Machine-learning estimates, not calculations

compound & space group & case & functional & remark & E(0/1-) - E$_{VBM}$ [eV] \\
\hline
HfO$_2$ & Pca2$_1$, no. 29 & $\mathrm{Li_{Hf}}$-$\mathrm{Lu_{Hf}}$ associate & estimated HSE06 & shallow levels aren't counted & 1.08 \\